## AgInP2Se6 (#163), substitutional As impurity at the Se site (As_Se), under the most favorable growth conditions for the defect
ML-r2SCAN+rVV10 with HSE06 band edges results
remark: further charges may be stable
formation energy with the Fermi level at midgap: 0.96 eV

## clerite (MnSb2S4), Mn antisite on the S site (Mn_S), under the most favorable growth conditions for the defect
ML-r2SCAN with HSE06 band edges results
remark: further charges may be stable
formation energy with the Fermi level at midgap: 1.89 eV

## GaSb (#186), substitutional Sn impurity at the Sb site (Sn_Sb), under the most favorable growth conditions for the defect
ML-r2SCAN+rVV10 with HSE06 band edges results
remark: further charges may be stable
formation energy with the Fermi level at midgap: 0.02 eV

## ordered ZnTe0.25S0.75 (#215), Te self-interstitial (Te_i), under the most favorable growth conditions for the defect
ML-r2SCAN+rVV10 with HSE06 band edges results
remark: further charges may be stable
formation energy with the Fermi level at midgap: 3.19 eV

## Cs2Te3 (#36), substitutional F impurity at the Te site (F_Te), under the most favorable growth conditions for the defect
ML-r2SCAN+rVV10 with HSE06 band edges results
remark: further charges may be stable
formation energy with the Fermi level at midgap: 0.99 eV

## CaZr2TeO8 (#65), substitutional Cl impurity at the O site (Cl_O), under the most favorable growth conditions for the defect
ML-r2SCAN with HSE06 band edges results
remark: further charges may be stable
formation energy with the Fermi level at midgap: 1.85 eV

## CsNa2BS3 (Pmmn), Cs vacancy, in the growth that favours it most
ML-r2SCAN+rVV10 with HSE06 band edges results
remark: further charges may be stable
formation energy with the Fermi level at midgap: -0.01 eV

## ordered Ga0.75Sc0.25N (#215), Ga antisite on the Sc site (Ga_Sc), under the most favorable growth conditions for the defect
ML-r2SCAN with HSE06 band edges results
remark: further charges may be stable
formation energy with the Fermi level at midgap: -0.49 eV

## CuZn2GaSe4 (#121), substitutional N impurity at the Se site (N_Se), under the most favorable growth conditions for the defect
ML-r2SCAN with HSE06 band edges results
remark: further charges may be stable
formation energy with the Fermi level at midgap: 2.17 eV

## ordered In1.5Ga0.5O3 (#206), interstitial Cl atom (Cl_i)
an ML model of the study of a defect (r2SCAN, against HSE06's band edges) results
remark: further charges may be stable
E_form (mid-gap Fermi level, growth conditions favoring the defect): 4.61 eV

## HfSe3 (#11), substitutional N impurity at the Se site (N_Se), under the most favorable growth conditions for the defect
ML-r2SCAN+rVV10 with HSE06 band edges results
remark: further charges may be stable
formation energy with the Fermi level at midgap: 2.68 eV

## C30H16N4 (#2), C monovacancy (V_C), under the most favorable growth conditions for the defect
ML-r2SCAN with HSE06 band edges results
remark: further charges may be stable
formation energy with the Fermi level at midgap: 0.58 eV